Y2ZrBeB5 (P-6m2), B and Zr on each other's sites, charge: 0
functional: ML-r²SCAN
E_f (close antisite pair): 8.25 eV

CsCl-type InPd, pair of Pd_In and In_Pd antisite defects, charge: 0
functional: ML-r²SCAN
E_f (close antisite pair): 1.55 eV

germanium disulphide (Pnma, no. 62), pair of Ge_S and S_Ge antisite defects, charge: 0
functional: ML-r²SCAN
E_f (close antisite pair): 3.22 eV

AlPdTi (Pnma, no. 62), pair of Pd_Ti and Ti_Pd antisite defects, charge: 0
functional: ML-r²SCAN
E_f (close antisite pair): 1.04 eV

Au2Ba3P4 (C2/m, no. 12), pair of Ba_P and P_Ba antisite defects, charge: 0
functional: ML-r2SCAN+rVV10
E_f (close antisite pair): 4.07 eV

L21 SnMnCo2, pair of Co_Mn and Mn_Co antisite defects, charge: 0
functional: ML-r²SCAN
E_f (close antisite pair): 0.78 eV

Nb3YO9 (P21/m, no. 11), pair of Y_Nb and Nb_Y antisite defects, charge: 0
functional: ML-r²SCAN
E_f (close antisite pair): 2.17 eV

TiMn2H (P21212, no. 18), pair of H_Ti and Ti_H antisite defects, charge: 0
functional: ML-r²SCAN
E_f (close antisite pair): 1.80 eV

SrAl2 (Fd-3m), Al and Sr on each other's sites, charge: 0
functional: ML-r²SCAN
E_f (close antisite pair): 2.84 eV

SrGdAgTe3 (Cmcm), Gd and Te on each other's sites, charge: 0
functional: ML-r2SCAN+rVV10
E_f (close antisite pair): 6.33 eV

Pt2BaSb2 (I4/mmm, no. 139), pair of Pt_Sb and Sb_Pt antisite defects, charge: 0
functional: ML-r²SCAN
E_f (close antisite pair): 1.87 eV

Au7CoRb6 (Cmcm, no. 63), pair of Au_Rb and Rb_Au antisite defects, charge: 0
functional: ML-r²SCAN
E_f (close antisite pair): 1.65 eV